Rough figures, taken from calculations and perturbed at random

crystal	symmetry	case	method	remark	result
wurtzite GaN	-	Sc on Ga's site next to interstitial H	approximate HSE06	-	energy of the +1/-1 transition above the valence band top 2.72 eV
HfO2	Pca21	carbon substituting for oxygen next to tantalum replacing a hafnium atom	approximate HSE06	-	transition level above valence band (-1/-3) 5.32 eV
w-AlN	-	nearest-neighbor pair of a vacant Al site and C replacing a N atom	approximate HSE06	C_N–v_Al(0) can rearrange into a lower defect; C_N–v_Al can rearrange into a lower defect; v_Al can rearrange into a lower defect	neutral-state association energy 1.98 eV
4H-SiC	-	Cl atom occupying a C site paired with a Mg_Si substitution	approximate HSE06	-	Fermi-level-dependent binding energy at the valence band's top 1.67 eV
α-quartz SiO2	-	nearest-neighbour pair of an interstitial Cu atom and C at a site normally held by O	approximate HSE06	-	stabilization energy of the pair in C_O(-2) + Cu_i(+1) → C_O–Cu_i(-1) 3.5 eV
α-Al2O3	-	C occupying one Al site directly beside Cl at a site normally held by O	approximate HSE06	C_Al–Cl_O can rearrange into a lower defect	binding energy for C_Al(+1) + Cl_O(+1) → C_Al–Cl_O(+2) 1.14 eV
silicon	-	Ga at a site normally held by Si and Au occupying one Si site side by side	approximate HSE06	-	transition level above valence band (0/-1) 1.19 eV
Hf0.5Zr0.5O2 in hafnia's polar orthorhombic form, with Hf and Zr in alternate (001) planes	-	F_O-H_i complex	approximate HSE06	-	pair binding energy at total charge -2 0.76 eV